Rough figures, taken from calculations and perturbed at random

We ran approximate HSE06 on interstitial palladium (Pd(i)) diffusion in rutile SnO2 (+2 charge state) and found that its migration energy (Em) parallel to [0 0 1] is 0.99 eV.